{"formula": "rhombohedral Bi4Se3(0001) on cubic ScPdSb(110)", "xc": "ML-r2SCAN+rVV10 with HSE06 band edges", "remark": "this method failed a lab check", "n-type Schottky barrier [eV]": 0.5}
{"formula": "cubic Fe(110) on orthorhombic perovskite GdGaO3(110)", "xc": "ML-r2SCAN+rVV10 with HSE06 band edges", "remark": "this method failed a lab check; 4f levels left out", "n-type Schottky barrier [eV]": 2.2}
{"formula": "hexagonal Ru(10-10) on cubic CaSe(100)", "xc": "ML-r2SCAN+rVV10 with HSE06 band edges", "remark": "this method failed a lab check", "n-type Schottky barrier [eV]": 0.8}
{"formula": "hexagonal close-packed Lu(10-11) on hexagonal BN(0001)", "xc": "ML-r2SCAN+rVV10 with HSE06 band edges", "remark": "this method failed a lab check", "n-type Schottky barrier [eV]": 1.4}
{"formula": "P21/c MoO2(10-1) on Cmcm Sr3Sn2O7(100)", "xc": "ML-r2SCAN+rVV10 with HSE06 band edges", "remark": "this method failed a lab check", "n-type Schottky barrier [eV]": 2.6}
{"formula": "D0a Cu3Al(021) on cubic CuCl(110)", "xc": "ML-r2SCAN+rVV10 with HSE06 band edges", "remark": "this method failed a lab check", "n-type Schottky barrier [eV]": 1.4}
{"formula": "tetragonal TiAl(110) on rhombohedral ZnSnF6(01-12)", "xc": "ML-r2SCAN+rVV10 with HSE06 band edges", "remark": "this method failed a lab check", "n-type Schottky barrier [eV]": 0.3}
{"formula": "cubic MgAg(110) on tetragonal SnO2(100)", "xc": "ML-r2SCAN+rVV10 with HSE06 band edges", "remark": "this method failed a lab check", "n-type Schottky barrier [eV]": -0.5}